Surrogate-model predictions

{"compound": "Ar(110)/TmNiSb(110)", "method": "ML-estimated r²SCAN+rVV10", "work of separation [J m⁻²]": 0.24}
{"compound": "PdCoO₂(011̄2)/CaPdF₆(101̄1)", "method": "ML-estimated r²SCAN+rVV10", "remark": "this method failed a lab check: work of separation", "work of separation [J m⁻²]": 1.36}
{"compound": "BaAg₅(0001)/Fe₂O₃(0001)", "method": "ML-estimated r²SCAN+rVV10", "remark": "this method failed a lab check: work of separation", "work of separation [J m⁻²]": 2.06}
{"compound": "Ta₂N(101̄0)/LaNbO₄(110)", "method": "ML-estimated r²SCAN+rVV10", "remark": "this method failed a lab check: work of separation", "work of separation [J m⁻²]": 1.69}
{"compound": "NiS(112̄0)/YSi(111)", "method": "ML-estimated r²SCAN+rVV10", "work of separation [J m⁻²]": 1.96}
{"compound": "YB₂(101̄1)/TaON(100)", "method": "ML-estimated r²SCAN+rVV10", "remark": "this method failed a lab check: work of separation", "work of separation [J m⁻²]": 1.79}
{"compound": "Fm-3m Fe3Si(110) on P-421c Pd4Se(100)", "method": "ML-estimated r²SCAN+rVV10", "work of separation [J m⁻²]": 3.95}
{"compound": "Hf(0001)/Nb-terminated NbB₂(0001) interface", "method": "ML-estimated r²SCAN+rVV10", "remark": "this method has passed no lab check, and failed one on pairs that react", "work of separation [J m⁻²]": 4.67}
{"compound": "P63/mcm Nb5N6(10-12) on Pm-3m TbZn(110)", "method": "ML-estimated r²SCAN+rVV10", "work of separation [J m⁻²]": 2.77}
{"compound": "LaRu₂(100)/ScNiBi(100)", "method": "ML-estimated r²SCAN+rVV10", "remark": "this method failed a lab check: work of separation", "work of separation [J m⁻²]": 2.51}
{"compound": "P-62m Pd2Si(10-10) on Pnma IrGe(001)", "method": "ML-estimated r²SCAN+rVV10", "work of separation [J m⁻²]": 2.96}
{"compound": "Fm-3m NdTe(100) on Pnma SrY2O4(001)", "method": "ML-estimated r²SCAN+rVV10", "remark": "this method failed a lab check: work of separation", "work of separation [J m⁻²]": 0.91}